# Properties predicted by machine learning for possibly hypothetical materials (not simulated directly)

crystalline Ru3Mg/amorphous HfSiO4 / ML-DFT (r2SCAN) (remark: a learned potential made the glass) / rigid work of separation 1.88 J/m²
Al2CS (Pna21, no. 33) / ML-DFT (r2SCAN) / static k value 9.9
Dy2Ho3Ti2N (R-3m, no. 166), neutral nitrogen vacancy, N-rich / ML-DFT (r2SCAN) / E_f 4.26 eV
KScW2Se6S2 (P-1, no. 2) / ML-DFT (r2SCAN) / electron effective mass m* 1.44 mₑ
Ca2GaSbP (P21/m) / ML-r2SCAN+rVV10 / estimated band gap 0.00 eV
Ag3NbS4 (P-43m, no. 215), substitutional phosphorus on the sulfur site / ML-r2SCAN+rVV10 with HSE06 band edges (remark: further charges may be stable) / (-/0) charge transition level above the VBM 0.96 eV
largely disordered IrMo/amorphous HfO2 / ML-DFT (r2SCAN) (remark: a learned potential made the glass) / rigid work of separation 3.00 J/m²
Cu4GeS4 (P21/c) / ML-DFT (r2SCAN) / electron effective mass m* 0.211 mₑ
amorphous Ta52P36Ir12 oxide / ML-r2SCAN with HSE06's shift (remark: a learned potential made the glass; this method failed a lab check) / estimated Tauc optical gap 4.42 eV
PbTiO3/SrSn0.5Zr0.5O3 heterojunction on a (001) La0.5Y0.5Al0.25Sc0.75O3 substrate / an ML model of a dielectric-dependent hybrid+SOC (remark: this method failed a lab check) / Ec(SrZr0.5Sn0.5O3) - Ec(PbTiO3) 2.75 eV
Er4CoIn (F-43m, no. 216) / ML-DFT (r2SCAN) / bulk modulus K 63 GPa
amorphous Ge19Se35S46 / ML-DFT (r2SCAN) (remark: a learned potential made the glass) / static relative permittivity 6.13
Sc3Se(100) slab (Cmcm, no. 63) / ML-DFT (r2SCAN) / surface energy γ 1.18 J/m²
Bi13O20 (P23, no. 195) / ML-hybrid DFT (HSE06) / estimated band gap 0.85 eV
cubic BN(110)/orthorhombic Cu2SnTe3(010) / ML-r2SCAN+rVV10 (remark: this method failed a lab check) / work of separation (WoS) 0.23 J/m²
amorphous Hf23Zr19Sb42Se16 / ML-r2SCAN+rVV10 (remark: a learned potential made the glass) / E-modulus 65 GPa